orthorhombic RhFe2Ge3 in No. 65; ML-DFT (r2SCAN); states at the Fermi level 0.451 per eV per atom
tetragonal Ru4Ca3Si4 in No. 139; ML-DFT (r2SCAN); resistivity times mean free path along best axis 20.0 ×10⁻¹⁶ Ω m²